Surrogate-model predictions for known or invented materials (not simulated directly)

the Sc5Pb3–AlGaAs2(001) interface was studied in ML-r²SCAN with HSE06 band edges (remark: this method failed a lab check), where its n-type SBH equals 0.6 eV.
the Zr3Ir–CdS(0001) interface was studied in ML-r²SCAN with HSE06 band edges (remark: this method failed a lab check), where its n-type SBH equals -0.4 eV.
Within ML-r²SCAN with HSE06 band edges, Ta5As4 on CdSe(000-1) (remark: this method failed a lab check) is found to have an n-type SBH of 0.1 eV.
the NiAl–Ge(110) interface was studied in ML-r²SCAN with HSE06 band edges (remark: this method failed a lab check), where its n-type SBH equals 0.5 eV.
Within ML-HSE06, Ba2PbSi2O6(SO4) [Pnma, orthorhombic] is found to have a predicted energy band gap of 5.5 eV.
Within ML-r²SCAN+rVV10 with HSE06 band edges, the interface between CuAu(101) and BiOCl(001) (matlockite type) is found to have an n-type SBH of 0.1 eV.
CdF2(111) (Fm-3m) deposited on Ba5Ta4O15(0001) (P-3m1) was studied in ML-r²SCAN+rVV10 with HSE06 band edges, where its valence band lineup (film measured from the substrate) equals -3.1 eV.
amorphous (TiO2)0.59(SiO2)0.25(SrO)0.16 was studied in an ML model of a learned potential, where its mass density (ρ) equals 3.8 g/cm3.
Within ML-r2SCAN, Li2Ca2Y3Sn8Pd15 [I4/mmm, tetragonal] is found to have a bulk modulus K of 104 GPa.
AlTaF6 [R-3, rhombohedral] was studied in ML-r²SCAN+rVV10, where its heat of formation equals -3.5 eV per atom.
a SiGe (59.375% Ge)/SiGe (12.5% Ge) heterostructure on Ge(001) was studied in ML-HSE06 + spin-orbit coupling (remark: this method failed a lab check), where its valence band lineup (first layer measured from the second layer) equals 0.2 eV.
Within ML-r²SCAN with HSE06's shift, amorphous (TiO2)0.93(Ta2O5)0.07 (remark: a learned potential made the glass; this method failed a lab check) is found to have a predicted Eg (Tauc) of 4.0 eV.
Na2CrBr5 [Immm] was studied in ML-r²SCAN+U, where its hole effective mass equals 2.2 m_0.
Within ML-r²SCAN+rVV10, a stack of two RuC2NH2Br monolayers (remark: this method failed a lab check) is found to have an ideal work of separation of 0.27 J m-2.
Within ML-r2SCAN, Au8Mg2Ni [C2/m, monoclinic] is found to have a heat of formation of -0.2 eV per atom.
TlCa2FeO5 [Cmc21] was studied in ML-r²SCAN+U, where its modulus of rigidity (G) equals 47 GPa.
FeNi6Pd9Au2 [Immm, orthorhombic] was studied in ML-r2SCAN, where its ħω_p equals 5.2 eV.
A Co-for-Ga substitution in Ga7AlSb8 [F-43m, cubic] was studied in ML-r²SCAN+rVV10 with HSE06 band edges (remark: further charges may be stable), where its charge-state transition level (−/0) referenced to the VBM equals 0.1 eV.
Within ML-HSE06, interstitial Cu in LaCuTe2 [P21/c] (remark: further charges may be stable) is found to have a charge-state transition level (0/+) referenced to the VBM of 1.2 eV.
a stack of two ZrNI monolayers was studied in ML-r²SCAN+rVV10 (remark: this method failed a lab check), where its ideal work of separation equals 0.26 J m-2.
Within ML-r²SCAN+rVV10 with HSE06 band edges, TiC(100)/1L PdSe2 (remark: this method failed a lab check) is found to have an n-type SBH of 0.9 eV.
Within ML-r²SCAN+rVV10, monolayer phosphorene on Ni(100) is found to have an unrelaxed W_sep of 4.2 J m-2.
Ti3Ta in contact with a-Al2O3, with 2 O/nm² at the interface was studied in ML-r2SCAN (remark: a learned potential made the glass; this method failed a lab check), where its metal gate effective work function equals 3.8 eV.
Within ML-r²SCAN+rVV10 with HSE06 band edges, K2Te(110) (Fm-3m) deposited on Xe(110) (Fm-3m) is found to have a valence band lineup (film measured from the substrate) of 3.7 eV.